Estimated by a model fitted to DFT

ML-hybrid DFT (HSE06) run on 4H-SiC (space group P63mc, hexagonal), substitutional F impurity at the C site complexed with a substitutional O impurity at the C site (remark: shallow levels aren't counted) finished: (0/-) thermodynamic transition level above the valence band edge = 2.87 eV
ML-predicted hybrid DFT (HSE06) run on zinc-blende ZnS, substitutional Ba impurity at the Zn site complexed with a substitutional Ta impurity at the Zn site finished: Eb (Ba_Zn (q = 0) + Ta_Zn (q = 0) ⇌ (Ba_Zn–Ta_Zn) (q = 0), > 0 is attractive) = 0.14 eV
ML-estimated hybrid DFT (HSE06) run on rutile SnO2, substitutional Mg impurity at the Sn site complexed with a substitutional Na impurity at the Sn site finished: Eb (Mg_Sn (q = 0) + Na_Sn (q = 0) ⇌ (Mg_Sn–Na_Sn) (q = 0), > 0 is attractive) = 1.92 eV
ML-predicted hybrid DFT (HSE06) run on Si, substitutional Se dopant complexed with a substitutional Ti dopant finished: Eb (neutral defects, > 0 is attractive) = 0.78 eV
ML-estimated hybrid DFT (HSE06) run on zircon (ZrSiO4), substitutional Cu impurity at the Si site complexed with a substitutional P impurity at the O site finished: Eb (Cu_Si (q = -1) + P_O (q = +3) ⇌ (Cu_Si–P_O) (q = +2), > 0 is attractive) = 5.36 eV
ML-estimated hybrid DFT (HSE06) run on Ge, substitutional Al dopant complexed with a substitutional In dopant (remark: shallow levels aren't counted) finished: (0/-) thermodynamic transition level below the conduction band edge = 0.6 eV
ML-hybrid DFT (HSE06) run on wurtzite ZnO (space group P63mc), O on Zn's site next to Sn on Zn's site (remark: shallow levels aren't counted) finished: (2+/+) thermodynamic transition level above the valence band edge = 1.34 eV
estimated hybrid DFT (HSE06) run on quartz (SiO2) (space group P3221, trigonal), substitutional Cd impurity at the Si site complexed with a substitutional F impurity at the O site finished: Eb (Cd_Si (q = -1) + F_O (q = +1) ⇌ (Cd_Si–F_O) (q = 0), > 0 is attractive) = 2.85 eV
ML-estimated hybrid DFT (HSE06) run on rhombohedral LaAlO3 (space group R-3c, rhombohedral), substitutional B impurity at the Al site complexed with a substitutional Cl impurity at the O site finished: Eb (neutral defects, > 0 is attractive) = 0.95 eV
ML-hybrid DFT (HSE06) run on sapphire (Al2O3), substitutional B impurity at the Al site complexed with a substitutional Fe impurity at the Al site finished: Eb (B_Al (q = +1) + Fe_Al (q = +1) ⇌ (B_Al–Fe_Al) (q = +2), > 0 is attractive) = 0.35 eV
estimated DFT (r2SCAN) run on CdTe (space group F-43m), Au migration by the interstitial mechanism, zinc-blende, charge +3 finished: migration barrier = 0.88 eV
ML-estimated hybrid DFT (HSE06) run on rutile (TiO2), substitutional Cl impurity at the O site complexed with the vanadium interstitial (remark: shallow levels aren't counted) finished: (2+/+) thermodynamic transition level below the conduction band edge = 0.41 eV
estimated hybrid DFT (HSE06) run on h-BN (space group P63/mmc, hexagonal), substitutional Ta impurity at the B site complexed with the Li interstitial (remark: shallow levels aren't counted) finished: (0/-) thermodynamic transition level below the conduction band edge = 1.72 eV
ML-estimated hybrid DFT (HSE06) run on monoclinic Ga2O3, substitutional Ge impurity at the Ga site complexed with a substitutional Te impurity at the O site finished: Eb (Ge_Ga (q = +1) + Te_O (q = 0) ⇌ (Ge_Ga–Te_O) (q = +1), > 0 is attractive) = 0.01 eV
ML-predicted hybrid DFT (HSE06) run on monoclinic HfO2, substitutional Re impurity at the Hf site complexed with the Cu interstitial finished: Eb (Re_Hf (q = 0) + Cu_i (q = -1) ⇌ (Re_Hf–Cu_i) (q = -1), > 0 is attractive) = 1.16 eV
ML-predicted hybrid DFT (HSE06) run on baddeleyite (ZrO2), substitutional F impurity at the O site complexed with a substitutional Re impurity at the Zr site (remark: shallow levels aren't counted) finished: (4+/3+) thermodynamic transition level above the valence band edge = 1.97 eV
ML-estimated hybrid DFT (HSE06) run on GaN, substitutional Zr impurity at the Ga site complexed with a Ga interstitial finished: Eb (EF at midgap, > 0 is attractive) = -0.83 eV
ML-estimated hybrid DFT (HSE06) run on ceria (CeO2), substitutional W impurity at the Ce site complexed with the F interstitial finished: Eb (W_Ce (q = +2) + F_i (q = 0) ⇌ (W_Ce–F_i) (q = +2), > 0 is attractive) = 0.28 eV
ML-DFT (r2SCAN) run on MoS2 (space group P63/mmc), Nb migration by the interstitial mechanism, bulk 2H, charge +2 finished: migration barrier = 1.52 eV
estimated hybrid DFT (HSE06) run on 2H-WSe2, substitutional Re impurity at the W site complexed with a substitutional Si impurity at the Se site finished: Eb (neutral defects, > 0 is attractive) = 1.31 eV
surrogate hybrid DFT (HSE06) run on InP, Li interstitial complexed with the Ni interstitial finished: Eb (neutral defects, > 0 is attractive) = 0.14 eV
ML-hybrid DFT (HSE06) run on InGaZnO4 (space group P2/m, monoclinic), substitutional La impurity at the In site complexed with a substitutional Nb impurity at the Zn site, chemically ordered alloy finished: Eb (La_In (q = 0) + Nb_Zn (q = +2) ⇌ (La_In–Nb_Zn) (q = +2), > 0 is attractive) = 0.14 eV
surrogate DFT (r2SCAN) run on Pt, In–vacancy pair moving on the Pt sublattice finished: migration barrier = 1.62 eV
surrogate DFT (r2SCAN) run on zinc-blende BAs (space group F-43m, cubic), Hf–vacancy pair moving on the B sublattice, neutral charge state finished: migration barrier = 4.08 eV
estimated hybrid DFT (HSE06) run on c-In2O3, substitutional S impurity at the O site complexed with a substitutional Zn impurity at the In site (remark: shallow levels aren't counted) finished: (+/-) thermodynamic transition level above the valence band edge = 2.07 eV
surrogate hybrid DFT (HSE06) run on HfZrO4 (space group Pc, monoclinic), substitutional Cu impurity at the Hf site complexed with a substitutional Li impurity at the Hf site, chemically ordered alloy finished: Eb (Cu_Hf (q = -2) + Li_Hf (q = -3) ⇌ (Cu_Hf–Li_Hf) (q = -5), > 0 is attractive) = -0.35 eV
surrogate hybrid DFT (HSE06) run on A-La2O3, substitutional Be impurity at the La site complexed with a substitutional W impurity at the La site finished: Eb (Be_La (q = -1) + W_La (q = -2) ⇌ (Be_La–W_La) (q = -3), > 0 is attractive) = 0.36 eV
ML-hybrid DFT (HSE06) run on ZnSe, substitutional K impurity at the Zn site complexed with a substitutional Ti impurity at the Zn site finished: Eb (K_Zn (q = -1) + Ti_Zn (q = +2) ⇌ (K_Zn–Ti_Zn) (q = +1), > 0 is attractive) = 0.88 eV
estimated hybrid DFT (HSE06) run on 2H-WS2, substitutional Be impurity at the W site complexed with a substitutional Zn impurity at the W site (remark: shallow levels aren't counted) finished: (2-/3-) thermodynamic transition level above the valence band edge = 1.14 eV
surrogate hybrid DFT (HSE06) run on zircon-type HfSiO4, substitutional La impurity at the Hf site complexed with a substitutional Mn impurity at the Hf site (remark: shallow levels aren't counted) finished: (2-/3-) thermodynamic transition level above the valence band edge = 4.26 eV
ML-DFT (r2SCAN) run on α-quartz GeO2 (space group P3121, trigonal), interstitial Co (Co_i) diffusion, neutral charge state finished: migration barrier = 0.24 eV
estimated DFT (r2SCAN) run on WC-type TaN (space group P-6m2, hexagonal), W–vacancy pair moving on the N sublattice finished: migration barrier = 5 eV